GaN–amorphous Dy0.8Ba0.2O1.4 interface; ML-r2SCAN with hybrid band edges (remark: a learned potential made the glass; this method failed a lab check; 4f levels left out); band offset CBM(Dy0.8Ba0.2O1.4) − CBM(GaN): 1.35 eV
AlInP2(100) [zincblende (110)]/AgAlSe2(110) interface; ML-r2SCAN+rVV10 with HSE06 band edges; band offset VBM(AlInP2) − VBM(AgAlSe2): 0.44 eV
amorphous W–Sn–Sb–Te (35 at.% W, 10 at.% Sn, 18 at.% Sb and 37 at.% Te); ML-r2SCAN meta-GGA (remark: a learned potential made the glass); zero-frequency dielectric constant: 23.8
amorphous Ba–Se–S (31 at.% Ba, 32 at.% Se and 37 at.% S); ML-r2SCAN+rVV10 (remark: a learned potential made the glass); formation energy E_f: -1.20 eV atom⁻¹
Cu3Au(111) on SiO2(100) (rutile structure); ML-r2SCAN+rVV10 with HSE06 band edges; barrier height Φ_Bn: 2.55 eV
4H-SiC–amorphous Sm0.9V0.1O1.6 interface; ML-r2SCAN with hybrid band edges (remark: a learned potential made the glass; this method failed a lab check; 4f levels left out); band offset CBM(Sm0.9V0.1O1.6) − CBM(4H-SiC): -0.11 eV
Mo(110) on a LaInO3(001) substrate; ML-r2SCAN+rVV10 with HSE06 band edges; barrier height Φ_Bn: 0.83 eV
Sr2GeSn3O10 (space group I-4); ML-r2SCAN meta-GGA; average electron effective mass: 0.35 mₑ
amorphous Sb–Te–Se (36 at.% Sb, 36 at.% Te and 28 at.% Se); ML-r2SCAN+rVV10 (remark: a learned potential made the glass); E: 20.2 GPa
Ta2Cr3Ga (space group R-3m), (0001)-oriented surface; ML-r2SCAN meta-GGA; workfunction: 4.27 eV
RaO2 (space group I4/mmm), nitrogen-on-oxygen substitution; ML-HSE06 hybrid DFT (remark: further charges may be stable); charge-state transition level (+/0) referenced to the VBM: 1.13 eV
amorphous Zr0.69Ga0.31Ox; ML-r2SCAN with HSE06's shift (remark: a learned potential made the glass; this method failed a lab check); predicted Tauc optical gap: 5.11 eV
In(101)/AgGaS2(101); ML-r2SCAN+rVV10 (remark: this method failed a lab check); work of separation (WoS): 0.81 J/m2
P7VRh12 (space group Pm); ML-r2SCAN meta-GGA; predicted E_gap: 0.00 eV
Ti6Nb3Au6C5 (space group R3), (10-17) surface; ML-DFT (PBEsol); surface energy γ: 1.92 J/m2
TlHP2O7 (space group C2), phosphorus interstitial, in the growth limit that most favours this defect; ML-r2SCAN with HSE06 band edges (remark: further charges may be stable); ΔH_f (E_F = E_VBM + E_g/2): 4.59 eV
Sc5ZnIr3Ru3 (space group Immm); ML-r2SCAN meta-GGA; plasma frequency: 4.57 eV
Zn12ScHfTi4O7N11 (space group Pc); ML-r2SCAN meta-GGA; static relative permittivity: 13.0
Sr2RhTaO6 (space group I4/m), (110)-oriented surface; ML-r2SCAN meta-GGA; ionisation energy: 3.75 eV
Ca0.5Pb0.5Zr0.5Sn0.5O3/BaxCa1−xSnO3 (x = 0.5) heterojunction (substrate: KTaO3(001)); an ML model of a dielectric-dependent hybrid + spin-orbit coupling (remark: this method failed a lab check); band offset CBM(Ba0.5Ca0.5SnO3) − CBM(Ca0.5Pb0.5Zr0.5Sn0.5O3): -1.85 eV
SrO (space group Fm-3m), N on O's site; ML-r2SCAN with HSE06 band edges (remark: further charges may be stable); charge-state transition level (+/0) referenced to the VBM: 1.13 eV
HfSi (space group P213); ML-r2SCAN meta-GGA (remark: without LO-TO splitting); top zone-centre optical mode: 352 cm⁻¹
BeSi3/amorphous Al2O3 interface; ML-r2SCAN meta-GGA (remark: a learned potential made the glass); work of adhesion W_ad for rigid separation: 2.14 J/m2
aluminium iodate (space group P63), T/K = 300; ML-r2SCAN meta-GGA; isotopically pure lattice thermal conductivity: 2.29 W m⁻¹ K⁻¹
MgS1−xSex (x = 0.125)/Si1−xSnx (x = 0.0625) heterojunction (substrate: GaAs(001)); ML-HSE06 + spin-orbit coupling (remark: this method failed a lab check); band offset CBM(Si0.9375Sn0.0625) − CBM(MgS0.875Se0.125): -0.73 eV
Rb2Au12Sn7 (space group P-6), (11-20)-oriented surface; ML-r2SCAN meta-GGA; ΔE_F* (r2SCAN): -1.06 eV
La2Mn3CoGe4 (space group P-4m2); ML-r2SCAN meta-GGA; heat of formation: -0.61 eV atom⁻¹
AcWN3 (space group R3m), (10-11)-oriented surface, from the bulk band edges; ML-r2SCAN meta-GGA; ionisation energy: 4.40 eV
CoZn2B4 (space group Immm), (111) surface; ML-r2SCAN meta-GGA; workfunction: 4.73 eV
NNi3 (space group I4/mmm), Ni_i migration, path: the easiest; ML-r2SCAN on a learned potential's paths; activation energy for migration: 0.65 eV
F-43m ZnTe(110) on Fm-3m BaTe(100); ML-r2SCAN+rVV10 (remark: this method failed a lab check); work of separation (WoS): 0.28 J/m2
Mn3TcO4F7 (space group P31m); ML-r2SCAN+rVV10; bulk modulus K: 53 GPa